Estimates for ideal, clean interfaces

[surrogate r²SCAN+rVV10] TiSi2(010) (C54 structure) covered by Al3Sc(111) (remark: this method has passed no lab check, and failed one on pairs that react): work of separation = 2.68 J/m²
[surrogate r²SCAN+rVV10] K-terminated KMgF3(001) (cubic perovskite structure) covered by Cu3Au(111) (remark: this method failed a lab check: a work of adhesion's change between two substrates): work of separation = 0.32 J/m²
[surrogate r²SCAN+rVV10] As(0001) (R-3m) on top of Al(110) (Fm-3m): work of separation = 0.75 J/m²
[surrogate r²SCAN+rVV10] Cr3Si(110) (Pm-3n) on top of RbHoSe2(10-14) (R-3m) (remark: this method failed a lab check: work of separation): work of separation = 1.6 J/m²
[surrogate r²SCAN+rVV10] Ir(111) (Fm-3m) on top of CdSnAs2(110) (I-42d) (remark: this method failed a lab check: work of separation): work of separation = 2.68 J/m²
[surrogate r²SCAN+rVV10] Zr2Ni(110) (I4/mcm) on top of Pt2Si3(0001) (P63/mmc): work of separation = 4.03 J/m²
[surrogate r²SCAN+rVV10] AuZn(110) (Pm-3m) on top of Ti2AlN(0001) (P63/mmc): work of separation = 4.18 J/m²
[surrogate r²SCAN+rVV10] Co(10-10) (P63/mmc) on top of NiAl(110) (Pm-3m): work of separation = 3.74 J/m²
[surrogate r²SCAN+rVV10] Hf(10-11) (P63/mmc) on top of Sb2AsS2(20-1) (C2/m) (remark: this method failed a lab check: work of separation): work of separation = 2.89 J/m²
[surrogate r²SCAN+rVV10] I4/mmm In(110) on C2/m AlNbO4(001) (remark: this method failed a lab check: work of separation): work of separation = 0.32 J/m²
[surrogate r²SCAN+rVV10] Au(111) (Fm-3m) on top of CaNb2O4(010) (Pbcm) (remark: this method failed a lab check: work of separation): work of separation = 1.53 J/m²
[surrogate r²SCAN+rVV10] Ba3As2O8(0001) (R-3m) on top of CaPtF6(01-12) (R-3): work of separation = 0.35 J/m²
[surrogate r²SCAN+rVV10] MoO2(−101) (tugarinovite structure) covered by Li(110) (remark: this method has passed no lab check, and failed one on pairs that react): work of separation = 2.45 J/m²
[surrogate r²SCAN+rVV10] SmRh(110) (Pm-3m) on top of LiNbO2(0001) (P63/mmc) (remark: this method failed a lab check: work of separation): work of separation = 1.53 J/m²
[surrogate r²SCAN+rVV10] TaN(100) (Fm-3m) on top of ThP(100) (Fm-3m): work of separation = 1.42 J/m²
[surrogate r²SCAN+rVV10] P4/mmm MnPt(101) on I-42d AgInTe2(001) (remark: this method failed a lab check: work of separation): work of separation = 1.43 J/m²